Compound; Symmetry; Case; Method; Remark; VBM depth below vacuum [eV]
(130)-oriented Na3AlP2 surface; Ibam; from the bulk band edges; ML-r2SCAN; -; 3.10
(100)-oriented LiAl4Tl3Ge2P10 surface; P2/c; from the bulk band edges; ML-r2SCAN; -; 4.88
Sc3MnAs3O13; R-3m; (10-14) surface, from the bulk band edges; ML-HSE06; -; 7.63
(100)-oriented BaSiO3 surface; P2_1/c; from the bulk band edges; ML-r2SCAN; -; 6.53
Ag2SnTeSe2; Cmc21; (110) surface, from the bulk band edges; ML-r²SCAN+rVV10; -; 5.33
(010)-oriented SrAuSnF7 surface; P-1; from the bulk band edges; ML-HSE06; -; 7.57
(021)-oriented LiLa4CuO8 surface; Cmmm; from the bulk band edges; ML-r2SCAN; -; 5.09
(211)-oriented Ag2CdO4 surface; I4_1/a; from the bulk band edges; ML-r²SCAN+U; -; 6.78
(110)-oriented AgFe2AlTe4 surface; I-42m; from the bulk band edges; ML-r²SCAN+rVV10; -; 5.18
(001)-oriented CdI2 surface; C2/m; from the bulk band edges; ML-r²SCAN+rVV10; -; 6.41
(110)-oriented Lu6Al6O17 surface; F-43m; from the bulk band edges; ML-r²SCAN+rVV10; -; 3.36
(112)-oriented C18H16O6 surface; I4_1; from the bulk band edges; ML-r2SCAN; -; 5.98
(0001)-oriented Ca2Ta2NbClO9 surface; P6_3/mmc; from the bulk band edges; ML-HSE06; -; 8.84
(061)-oriented La3AcSe6 surface; Cmc2_1; from the bulk band edges; ML-r²SCAN+rVV10; -; 5.57
(001)-oriented PbYAgS3 surface; C2/m; from the bulk band edges; ML-HSE06; -; 4.78
(110)-oriented Be13AlGaSi13P28 surface; P-1; from the bulk band edges; ML-HSE06; -; 5.81
(010)-oriented KCrAsO4·H2O surface; Pmn2_1; from the bulk band edges; ML-r²SCAN+U; -; 4.42
(10-1)-oriented Cu2SO4 surface; C2/c; from the bulk band edges; ML-HSE06; -; 6.39
Ba2CaB6O12; R-3c; (10-14) surface, from the bulk band edges; ML-HSE06; -; 7.48
(11-1)-oriented Cs3FeO3 surface; C2/m; from the bulk band edges; ML-r²SCAN+U; -; 2.33
(10-11)-oriented SrGa2Sb2O7 surface; R32; from the bulk band edges; ML-HSE06; -; 6.14
(151)-oriented Dy3AlO6 surface; Cmc2_1; from the bulk band edges; ML-HSE06; 4f levels left out; 6.28
(013)-oriented CdSeO3 surface; Pnma; from the bulk band edges; ML-HSE06; -; 7.56
Cu2InGaS4; I-42m; (101) surface, from the bulk band edges; ML-HSE06; -; 5.82
(001)-oriented AgBe2GaSe4 surface; I-42m; from the bulk band edges; ML-HSE06; -; 5.85
(101)-oriented GdFeO3-type BiRhO3 surface; -; from the bulk band edges; ML-HSE06; -; 4.87
(101)-oriented SrPbV2O8 surface; C2/c; from the bulk band edges; ML-r²SCAN+U; -; 7.87
(210)-oriented ScN surface; Fm-3m; from the bulk band edges; ML-r2SCAN; -; 3.59
(11-20)-oriented LaTa7O19 surface; P-6c2; from the bulk band edges; ML-r2SCAN; -; 7.85
Co2Te3O8; C2/c; (100) surface, from the bulk band edges; ML-r2SCAN; -; 5.36
(111)-oriented Ca2TiSe4 surface; Fd-3m; from the bulk band edges; ML-HSE06; -; 4.91
Al4SnO8; C2/m; (100) surface, from the bulk band edges; ML-HSE06; -; 8.98